1. amorphous Y85Ti15 oxide: ML-r2SCAN+rVV10 (remark: a learned potential made the glass) per-atom formation energy -3.77 eV/atom
2. amorphous (Al₂O₃)₀.₃₂₄(ZrO₂)₀.₅₂₉(P₂O₅)₀.₁₄₇: ML-r2SCAN+rVV10 (remark: a learned potential made the glass) per-atom formation energy -3.22 eV/atom
3. amorphous ZnO–Al₂O₃ (86.4 mol% ZnO, 13.6 mol% Al₂O₃): ML-r2SCAN+rVV10 (remark: a learned potential made the glass) per-atom formation energy -2.00 eV/atom
4. amorphous (TiO₂)₀.₇₅(WO₃)₀.₂₅: ML-r2SCAN+rVV10 (remark: a learned potential made the glass) per-atom formation energy -2.95 eV/atom
5. amorphous Si₀.₈₃Al₀.₀₉B₀.₀₈O₁.₆₉N₀.₁₅: ML-r2SCAN+rVV10 (remark: a learned potential made the glass) per-atom formation energy -2.76 eV/atom
6. amorphous Si₀.₇₂La₀.₂₈O₁.₂N₀.₄₄: ML-r2SCAN+rVV10 (remark: a learned potential made the glass) per-atom formation energy -2.66 eV/atom
7. amorphous (B₂O₃)₀.₄₄₉(K₂O)₀.₁₈₆(SiO₂)₀.₃₀₅(Al₂O₃)₀.₀₅₉: ML-r2SCAN+rVV10 (remark: a learned potential made the glass) per-atom formation energy -2.66 eV/atom
8. amorphous Ga84As9Ti7 oxide: ML-r2SCAN+rVV10 (remark: a learned potential made the glass) per-atom formation energy -2.06 eV/atom